Estimates for ideal, clean interfaces

## cubic Rb3AuO(110)/tetragonal CuInS2(110) interface
ML-predicted r²SCAN+rVV10 results
work of separation: 0.9 J/m²

## interface between Ca(001) and ZrSiO4(101)
ML-predicted r²SCAN+rVV10 results
remark: this method failed a lab check: a work of adhesion's change between two substrates
work of separation: 1.65 J/m²

## hexagonal Ti3AlC2(0001)/hexagonal YSi2(11-20) interface
ML-predicted r²SCAN+rVV10 results
work of separation: 3.13 J/m²

## rhombohedral Bi4Se3(0001)/tetragonal Mo3B2(100) interface
ML-predicted r²SCAN+rVV10 results
work of separation: 2.43 J/m²

## orthorhombic ZrSi2(010)/tetragonal ZnGa2S4(100) interface
ML-predicted r²SCAN+rVV10 results
remark: this method failed a lab check: work of separation
work of separation: 1.8 J/m²

## P21/m Ir4Si5(001) on P6/mmm YbSi2(10-11)
ML-predicted r²SCAN+rVV10 results
work of separation: 2.27 J/m²

## Pm-3n W(111) on P63/mmc Sm(0001)
ML-predicted r²SCAN+rVV10 results
work of separation: 3.84 J/m²

## interface between Ta(110) and CoSi(110)
ML-predicted r²SCAN+rVV10 results
remark: this method has passed no lab check, and failed one on pairs that react
work of separation: 4.2 J/m²

## cubic TiTc(100)/orthorhombic Ag3Sn(001) interface
ML-predicted r²SCAN+rVV10 results
work of separation: 3.41 J/m²

## cubic TiW(110) [bcc (110)]/hexagonal Be(0001) interface
ML-predicted r²SCAN+rVV10 results
work of separation: 4.14 J/m²

## hexagonal MgB2(10-11)/tetragonal Ta2Ni(110) interface
ML-predicted r²SCAN+rVV10 results
work of separation: 4.68 J/m²

## Fm-3m ZrB12(111) on P63/mmc Tc(10-11)
ML-predicted r²SCAN+rVV10 results
work of separation: 6.08 J/m²

## cubic Ta(111)/trigonal SiO2(01-11) interface
ML-predicted r²SCAN+rVV10 results
remark: this method failed a lab check: work of separation
work of separation: 2.55 J/m²

## Pa-3 CuS2(110) on Cmcm NbB(010)
ML-predicted r²SCAN+rVV10 results
work of separation: 4.05 J/m²

## orthorhombic Ag2SO4(001)/trigonal MgAl2C2(0001) interface
ML-predicted r²SCAN+rVV10 results
work of separation: 1.78 J/m²

## rhombohedral SrSn2As2(0001)/tetragonal NbPd3(101) interface
ML-predicted r²SCAN+rVV10 results
work of separation: 2.44 J/m²

## tetragonal YSi2(001)/cubic Ta(110) interface
ML-predicted r²SCAN+rVV10 results
work of separation: 4.41 J/m²

## cubic TiRu(100)/tetragonal GeO2(100) interface
ML-predicted r²SCAN+rVV10 results
remark: this method failed a lab check: work of separation
work of separation: 4.4 J/m²

## Fm-3m Rh(100) on R-3m Sr3P2O8(0001)
ML-predicted r²SCAN+rVV10 results
remark: this method failed a lab check: work of separation
work of separation: 0.75 J/m²

## Fd-3m LiGa(110) on Pnnm RuSb2(110)
ML-predicted r²SCAN+rVV10 results
remark: this method failed a lab check: work of separation
work of separation: 1.24 J/m²

## F-43m ZnTe(110) on F-43m SiGe(110)
ML-predicted r²SCAN+rVV10 results
work of separation: 1.1 J/m²

## P63/mmc NiAs(10-11) on P6/mmm NbB2(10-11)
ML-predicted r²SCAN+rVV10 results
work of separation: 2.52 J/m²

## cubic PbSe(110)/orthorhombic Sr2SnS4(100) interface
ML-predicted r²SCAN+rVV10 results
work of separation: 0.65 J/m²

## rhombohedral AlF3(0001)/trigonal SrMg2Sb2(0001) interface
ML-predicted r²SCAN+rVV10 results
work of separation: 0.87 J/m²

## I4/m Ga2Te5(101) on Fd-3m Si(110)
ML-predicted r²SCAN+rVV10 results
work of separation: 1.49 J/m²

## cubic MgCu2(111)/orthorhombic FeAl3Si2(110) interface
ML-predicted r²SCAN+rVV10 results
work of separation: 2.98 J/m²

## cubic ErMg(110)/orthorhombic KO(111) interface
ML-predicted r²SCAN+rVV10 results
remark: this method failed a lab check: work of separation
work of separation: 0.6 J/m²

## hexagonal ZrNi3(0001)/trigonal MgCl2(0001) interface
ML-predicted r²SCAN+rVV10 results
remark: this method failed a lab check: work of separation
work of separation: 0.36 J/m²

## Fm-3m ScS(100) on Pm-3n V3Sb(100)
ML-predicted r²SCAN+rVV10 results
work of separation: 1.78 J/m²

## interface between Zr(0001) and YSi(111)
ML-predicted r²SCAN+rVV10 results
remark: this method has passed no lab check, and failed one on pairs that react
work of separation: 2.71 J/m²

## interface between La(111) and Ta-terminated Ta2N(10−11)
ML-predicted r²SCAN+rVV10 results
remark: this method has passed no lab check, and failed one on pairs that react
work of separation: 3.29 J/m²

## trigonal Ti3O(0001)/rhombohedral TeO3(0001) interface
ML-predicted r²SCAN+rVV10 results
remark: this method failed a lab check: work of separation
work of separation: 11.7 J/m²